Values estimated by a neural network for known or invented materials (not calculations):

ML-r2SCAN+rVV10 with HSE06 band edges predicts that R-3m YOF(01-12) on F-43m AlAs(110) has a ΔE<sub>v</sub> (YOF relative to AlAs) of -3.71 eV.